Estimated by a model fitted to DFT

ML-estimated r2SCAN+rVV10 predicts that fcc Cu(110)/pyrochlore La$_2$Zr$_2$O$_7$(110) (remark: this method failed a lab check: work of separation) has a work of separation of 0.89 J/m².
ML-estimated r2SCAN+rVV10 predicts that cubic ScB$_{12}$(110)/L10 NbIr(101) has a work of separation of 4.52 J/m².
ML-estimated r2SCAN+rVV10 predicts that cubic MgSe$_2$(110)/cubic BeSe(110) has a work of separation of 0.52 J/m².
ML-estimated r2SCAN+rVV10 predicts that orthorhombic TiSi(110)/layered LiNbO$_2$(0001) (remark: this method failed a lab check: work of separation) has a work of separation of 0.89 J/m².
ML-estimated r2SCAN+rVV10 predicts that tetragonal Sr$_4$As$_2$O(101)/trigonal CaMg$_2$Bi$_2$(10$\bar{1}$1) has a work of separation of 1.18 J/m².
ML-estimated r2SCAN+rVV10 predicts that Fm-3m HgPo(100) on P63/mmc WB2(10-12) has a work of separation of 1.57 J/m².
ML-estimated r2SCAN+rVV10 gives tetragonal Zr$_5$Te$_4$(110)/cubic ZrIr$_3$(100) a work of separation of 2.76 J/m².
ML-estimated r2SCAN+rVV10 predicts that I4/mmm In(101) on R-3m BaSiF6(11-20) (remark: this method failed a lab check: work of separation) has a work of separation of 0.25 J/m².
ML-estimated r2SCAN+rVV10 predicts that cubic LaH$_2$(111)/tetragonal Nb$_3$B$_2$(111) has a work of separation of 2.42 J/m².
ML-estimated r2SCAN+rVV10 gives orthorhombic LaRh(010)/kagome CoSn(10$\bar{1}$0) a work of separation of 2.52 J/m².
ML-estimated r2SCAN+rVV10 predicts that L10 NbIr(100)/tetragonal BaTiO$_3$(100) (remark: this method failed a lab check: work of separation) has a work of separation of 3.24 J/m².
ML-estimated r2SCAN+rVV10 predicts that D022 NbGa$_3$(001)/hexagonal AuSn(0001) has a work of separation of 2.23 J/m².
ML-estimated r2SCAN+rVV10 predicts that hexagonal BaAg$_5$(0001)/cubic Ir(111) has a work of separation of 2.98 J/m².
ML-estimated r2SCAN+rVV10 predicts that P6/mmm AlB2(0001) on Fm-3m Be2C(111) (remark: this method failed a lab check: work of separation) has a work of separation of 1.75 J/m².
ML-estimated r2SCAN+rVV10 predicts that pyrite-type PdAs$_2$(111)/fcc Au(111) has a work of separation of 1.89 J/m².
ML-estimated r2SCAN+rVV10 gives trigonal MgAl$_2$C$_2$(10$\bar{1}$1)/orthorhombic Ca$_2$SiO$_4$(100) a work of separation of 1.53 J/m².